Machine-learning estimates, not calculations

ML-estimated r²SCAN+rVV10 predicts that the tetragonal CuAl2(110)/cubic Ta(100) interface has a work of separation of 3.76 J/m².

ML-estimated r²SCAN+rVV10 predicts that P42/mnm GeO2(110) on P6222 CrSi2(10-10) has a work of separation of 2.17 J/m².

ML-estimated r²SCAN+rVV10 predicts that the rhombohedral CaCN2(01-12)/monoclinic GdTaO4(001) interface has a work of separation of 1.15 J/m².

ML-estimated r²SCAN+rVV10 gives the monoclinic NbSe3(10-1)/tetragonal YB4(100) interface a work of separation of 1.18 J/m².

ML-estimated r²SCAN+rVV10 gives the monoclinic Bi2Se3O10(100)/orthorhombic Bi2GeO5(100) interface a work of separation of 0.67 J/m².

ML-estimated r²SCAN+rVV10 gives Tl(0001)/rhombohedral trifluoride-structured AlF3(01−12) (remark: this method failed a lab check: a work of adhesion's change between two substrates) a work of separation of 0.31 J/m².

ML-estimated r²SCAN+rVV10 predicts that the orthorhombic GeSe(001)/cubic BN(100) interface has a work of separation of 1.52 J/m².

ML-estimated r²SCAN+rVV10 gives the tetragonal Nb4O5(100)/orthorhombic CrB(111) interface a work of separation of 3.54 J/m².

ML-estimated r²SCAN+rVV10 predicts that the tetragonal In(110)/monoclinic ZnSiO3(110) interface (remark: this method failed a lab check: work of separation) has a work of separation of 0.73 J/m².

ML-estimated r²SCAN+rVV10 predicts that the cubic Pb(111)/cubic NbIr3(100) interface has a work of separation of 3.21 J/m².

ML-estimated r²SCAN+rVV10 predicts that the cubic ThRh3(110)/hexagonal YSi2(10-10) interface has a work of separation of 4.56 J/m².

ML-estimated r²SCAN+rVV10 predicts that the cubic TlBr(100)/cubic AlP(100) interface has a work of separation of 0.7 J/m².

ML-estimated r²SCAN+rVV10 predicts that Zr(0001)/thortveitite-structured Y2Si2O7(110) (remark: this method failed a lab check: a work of adhesion's change between two substrates) has a work of separation of 1.68 J/m².

ML-estimated r²SCAN+rVV10 gives P-3m1 Ni2In3(01-11) on I4/mmm Pt2Si(112) a work of separation of 2.33 J/m².

ML-estimated r²SCAN+rVV10 gives the hexagonal AlB2(10-12)/cubic YSb(100) interface a work of separation of 1.39 J/m².

ML-estimated r²SCAN+rVV10 predicts that the cubic Co2MnSn(111)/hexagonal WN(0001) interface has a work of separation of 5.77 J/m².